Properties predicted by machine learning for materials that may not exist (not calculations):

ML-r2SCAN+U+rVV10 shifted to the HSE06 gap predicts that Ca1 Cl12 Fr4 Mn2 Rb2 (Fm-3m) has an estimated energy difference ΔE (absorption onset minus band gap) of 0.587 eV. ML-r2SCAN shifted to the HSE06 gap predicts that Ba4 Hf1 O6 (R-3c) has an estimated energy difference ΔE (absorption onset minus band gap) of 0.152 eV. ML-r2SCAN shifted to the HSE06 gap + SOC gives Ra3Sc2O5I2 (I4/mmm) an estimated energy difference ΔE (absorption onset minus band gap) of 0.295 eV. ML-r2SCAN+rVV10 shifted to the HSE06 gap gives F4 O1 Se1 Tl2 (Cmcm) an estimated energy difference ΔE (absorption onset minus band gap) of 0.131 eV. ML-r2SCAN+rVV10 shifted to the HSE06 gap gives Ba1 K2 O2 (P-3m1) an estimated energy difference ΔE (absorption onset minus band gap) of 0.331 eV. ML-r2SCAN+U+rVV10 shifted to the HSE06 gap predicts that Cl6 Rb1 V1 Y1 (P-31c) has an estimated energy difference ΔE (absorption onset minus band gap) of 0.075 eV. ML-r2SCAN shifted to the HSE06 gap predicts that Li8 P48 Pt1 Si7 (Cmce) has an estimated energy difference ΔE (absorption onset minus band gap) of 0.351 eV. ML-r2SCAN shifted to the HSE06 gap predicts that Sr3Y2WO9 (P-3m1) has an estimated energy difference ΔE (absorption onset minus band gap) of 0.327 eV. ML-r2SCAN shifted to the HSE06 gap predicts that RbPaOS2 (Pbcm) has an estimated energy difference ΔE (absorption onset minus band gap) of 0.126 eV. ML-r2SCAN shifted to the HSE06 gap predicts that Pt1 Se1 Sn1 (Pca21) has an estimated energy difference ΔE (absorption onset minus band gap) of 0.553 eV. ML-r2SCAN shifted to the HSE06 gap + SOC gives C8H20I4Bi2Pb (P21/c) an estimated energy difference ΔE (absorption onset minus band gap) of 0.020 eV. ML-r2SCAN+rVV10 shifted to the HSE06 gap gives F8 In1 Sb1 (P21/m) an estimated energy difference ΔE (absorption onset minus band gap) of 0.372 eV. ML-r2SCAN+rVV10 shifted to the HSE06 gap gives C8H8DySiO9 (P-1) (remark: 4f levels left out) an estimated energy difference ΔE (absorption onset minus band gap) of 0.049 eV. ML-r2SCAN shifted to the HSE06 gap gives Cs3 H18 N9 Sc2 (R-3c) an estimated energy difference ΔE (absorption onset minus band gap) of 0.145 eV. ML-r2SCAN+U shifted to the HSE06 gap predicts that Fr1 O5 Ti1 U1 (P1) has an estimated energy difference ΔE (absorption onset minus band gap) of 0.912 eV. ML-r2SCAN+rVV10 shifted to the HSE06 gap predicts that Ag1 La2 Rb1 S4 (Cmcm) has an estimated energy difference ΔE (absorption onset minus band gap) of 0.494 eV. ML-r2SCAN shifted to the HSE06 gap gives GaZrNbO6 (I-4) an estimated energy difference ΔE (absorption onset minus band gap) of 0.221 eV. ML-r2SCAN+rVV10 shifted to the HSE06 gap gives Ba2GeO3 (P21/c) an estimated energy difference ΔE (absorption onset minus band gap) of 0.100 eV. ML-r2SCAN shifted to the HSE06 gap gives MgP2O6 (Pbcn) an estimated energy difference ΔE (absorption onset minus band gap) of 0.697 eV. ML-r2SCAN shifted to the HSE06 gap gives AlSbO3 (P21/m) an estimated energy difference ΔE (absorption onset minus band gap) of 0.544 eV. ML-r2SCAN shifted to the HSE06 gap predicts that Ca8ZrCoCu3C3O20 (P-4) has an estimated energy difference ΔE (absorption onset minus band gap) of 0.317 eV. ML-r2SCAN+U shifted to the HSE06 gap predicts that O8 P2 Pd1 Zr1 (P1) has an estimated energy difference ΔE (absorption onset minus band gap) of 0.110 eV. ML-r2SCAN shifted to the HSE06 gap gives BaSr3Se2O10 (Pc) an estimated energy difference ΔE (absorption onset minus band gap) of 0.669 eV. ML-r2SCAN shifted to the HSE06 gap gives Ba3 Ca2 N6 Sn2 (C2/c) an estimated energy difference ΔE (absorption onset minus band gap) of 0.215 eV.